Approximate values from a learned model for materials that may not exist:

Q: What does ML-r2SCAN+U give for Y3Al3Mo2O12 in Cmce?
A: The mh* is 5.4 m_e.

Task: estimate the ML-HSE06 + SOC result for Al0.5Ga0.5N/In0.0625Al0.9375N on Al0.3125Ga0.6875N(10−10) (remark: this method failed a lab check).
Answer: conduction band offset (In0.0625Al0.9375N relative to Al0.5Ga0.5N) 0.29 eV

Q: What does ML-r²SCAN give for orthorhombic La2Be2TiO7 in Fmm2?
A: The static dielectric constant ε0 is 23.7.

Task: estimate the ML-r2SCAN+rVV10 result for tetragonal Cs5AtCl4 in I4/m.
Answer: estimated Eg 4.16 eV

Q: What does ML-r2SCAN+rVV10 with HSE06 band edges give for the α-Pt2Si (101)/rhombohedral LiTaO3 (11-20) contact (remark: this method failed a lab check)?
A: The Schottky barrier to the conduction band is 1.49 eV.

Q: What does ML-r²SCAN give for monoclinic Ba3HfZr2Sc6O18 in P2_1/c?
A: The mh* is 4.3 m_e.

Q: What does ML-r2SCAN+rVV10 give for amorphous Ni59Te41 oxide (remark: a learned potential made the glass)?
A: The Young modulus is 62 GPa.

Q: What does ML-r²SCAN give for monoclinic NiPd2Ge3(3 0 -2) in P2_1/c?
A: The work function φ is 4.69 eV.

Q: What does ML-r²SCAN give for a-ZrO2 with a crystalline Ti3Mo metal gate (remark: a learned potential made the glass; this method failed a lab check)?
A: The WF_eff is 3.60 eV.

Q: What does ML-r2SCAN+rVV10 with HSE06 band edges give for Fm-3m LaMg3(111) on F-43m CdS(110) (remark: this method failed a lab check)?
A: The Schottky barrier to the conduction band is -0.03 eV.

Q: What does ML-r²SCAN give for rhombohedral MgGa6SnAu2(02-21) in R3c?
A: The work function φ is 4.19 eV.

Q: What does ML-r²SCAN give for triclinic NbAlMoO7(0 0 1) in P-1?
A: The ionisation energy is 8.29 eV.

Task: estimate the ML-r2SCAN+rVV10 with HSE06 band edges result for Fm-3m NaBr(100) on F-43m TmNiSb(110) (remark: 4f levels left out).
Answer: valence band offset (NaBr relative to TmNiSb) -4.49 eV

Task: estimate the ML-r²SCAN result for orthorhombic CdZn2(CN2)3 in F222 (remark: without LO-TO splitting).
Answer: highest optical phonon frequency at Γ 2118 cm^-1

Task: estimate the ML-r2SCAN+rVV10 result for the PbFCl-type BaHBr (001)/cubic BaS (100) interface (remark: this method failed a lab check).
Answer: ideal work of separation 0.38 J m-2

Task: estimate the ML-HSE06 result for monoclinic SrSb2O4 in C2/m.
Answer: electronic part of the relative permittivity (εel) 3.88